Values estimated by a neural network for real and hypothetical materials (not first-principles results)

[ML-r2SCAN] In3Pt on Al2O3, interfacial oxygen 4.5 nm⁻² (remark: a learned potential made the glass; this method failed a lab check): metal gate effective work function = 5.00 eV
[ML-r2SCAN] CrIr on SiO2 (remark: a learned potential made the glass; this method failed a lab check): metal gate effective work function = 4.48 eV
[ML-r2SCAN] crystalline CrMo on amorphous ZrO2 (remark: a learned potential made the glass; this method failed a lab check): metal gate effective work function = 3.89 eV
[ML-r2SCAN] crystalline TiZrN2 on amorphous Al2O3 (remark: a learned potential made the glass; this method failed a lab check): metal gate effective work function = 3.21 eV
[ML-r2SCAN] Al3Ba on SiO2 (remark: a learned potential made the glass; this method failed a lab check): metal gate effective work function = 2.94 eV
[ML-r2SCAN] LuCr on ZrO2 (remark: a learned potential made the glass; this method failed a lab check): metal gate effective work function = 3.58 eV
[ML-r2SCAN] crystalline Lu3Zr on ZrO2, interfacial oxygen 4.5 nm⁻² (remark: a learned potential made the glass; this method failed a lab check): metal gate effective work function = 3.43 eV
[ML-r2SCAN] crystalline PtZn on Al2O3, interfacial oxygen 4.5 nm⁻² (remark: a learned potential made the glass; this method failed a lab check): metal gate effective work function = 5.63 eV
[ML-r2SCAN] crystalline HfZrN2 on HfSiO4 (remark: a learned potential made the glass; this method failed a lab check): metal gate effective work function = 4.71 eV
[ML-r2SCAN] Ta3Re on amorphous HfO2 with 4.5 O/nm² between them (remark: a learned potential made the glass; this method failed a lab check): metal gate effective work function = 3.96 eV
[ML-r2SCAN] crystalline TaZrC2 on ZrO2, interfacial oxygen 4.5 nm⁻² (remark: a learned potential made the glass; this method failed a lab check): metal gate effective work function = 3.54 eV
[ML-r2SCAN] Hf3Lu on SiO2 (remark: a learned potential made the glass; this method failed a lab check): metal gate effective work function = 3.48 eV